At the ML-r2SCAN level, La₈Al₇GaCu in R3m shows a plasma frequency of 1.95 eV.